According to ML-r2SCAN meta-GGA, the MgRh/GaAs (110) contact has a γ_int of 0.19 J/m².
At the ML-r2SCAN meta-GGA level, Zr6FeAl2 on ZnO(0001) shows a γ_int of -4.95 J/m².
At the ML-r2SCAN meta-GGA level, the CuAl/AlGaN₂ (101̄0) contact shows a γ_int of 0.99 J/m².
At the ML-r2SCAN meta-GGA level, the Pt₃Pb/Ge (100) contact shows a γ_int of -1.00 J/m².
According to ML-r2SCAN meta-GGA, Rh2P on β-Ga2O3(001) has a γ_int of 1.80 J/m².
At the ML-r2SCAN meta-GGA level, HfGe2 on InGaP2(110) shows a γ_int of 0.38 J/m².
At the ML-r2SCAN meta-GGA level, the CoPt/ZnO (0001) contact shows a γ_int of 1.73 J/m².
According to ML-r2SCAN meta-GGA, HfGe on GaN(10-10) has a γ_int of 0.59 J/m².
According to ML-r2SCAN meta-GGA, Gd3Si5 on BP(001) has a γ_int of 0.65 J/m².
According to ML-r2SCAN meta-GGA, the ScIn₃/ZnS (001) contact has a γ_int of -0.22 J/m².
At the ML-r2SCAN meta-GGA level, the Cd/GaSb (100) contact shows a γ_int of 0.43 J/m².
According to ML-r2SCAN meta-GGA, the Yb/H-terminated diamond (110) contact has a γ_int of 0.03 J/m².
At the ML-r2SCAN meta-GGA level, the ErPt₂/AlAs (001) contact shows a γ_int of 0.44 J/m².
According to ML-r2SCAN meta-GGA, the WNi₄/Si (111) contact, with segregated O has a γ_int of -1.53 J/m².
At the ML-r2SCAN meta-GGA level, the FeGe/GaSb (110) contact shows a γ_int of 1.40 J/m².
At the ML-r2SCAN meta-GGA level, the Pt₂Sn₃/SiGe (100) contact shows a γ_int of 0.58 J/m².
At the ML-r2SCAN meta-GGA level, the Zr₃Si₂/InGaP₂ (001) contact shows a γ_int of -0.22 J/m².
According to ML-r2SCAN meta-GGA, the NbAl₃/BeTe (001) contact has a γ_int of 1.31 J/m².
At the ML-r2SCAN meta-GGA level, ZrRh3 on InAs(001) shows a γ_int of 0.39 J/m².
According to ML-r2SCAN meta-GGA, the MoRh₃/Ge (110) contact has a γ_int of 0.22 J/m².
At the ML-r2SCAN meta-GGA level, the RhGa/N-terminated diamond (100) contact shows a γ_int of 3.70 J/m².
At the ML-r2SCAN meta-GGA level, WC on CdTe(001) shows a γ_int of 2.64 J/m².
According to ML-r2SCAN meta-GGA, the Er/AlN (0001) contact has a γ_int of -0.03 J/m².
According to ML-r2SCAN meta-GGA, Rh2Sb on AlN(0001) has a γ_int of 2.27 J/m².
According to ML-r2SCAN meta-GGA, the Zr₃Si₂/AlGaN₂ (0001̄) contact has a γ_int of 0.09 J/m².
According to ML-r2SCAN meta-GGA, Nb3Te on GaAs(001) has a γ_int of 0.46 J/m².
According to ML-r2SCAN meta-GGA, WIr3 on AlP(001) has a γ_int of 1.20 J/m².
According to ML-r2SCAN meta-GGA, the AgZn/6H-SiC (0001) contact has a γ_int of 1.84 J/m².
At the ML-r2SCAN meta-GGA level, the ScIn₃/ZnTe (001) contact shows a γ_int of 0.07 J/m².
At the ML-r2SCAN meta-GGA level, the LaZn₅/4H-SiC (0001) contact shows a γ_int of 1.75 J/m².
According to ML-r2SCAN meta-GGA, VNi2 on diamond(111) has a γ_int of 3.19 J/m².
According to ML-r2SCAN meta-GGA, the ZrNi₂Si₂/F-terminated diamond (111) contact has a γ_int of -3.89 J/m².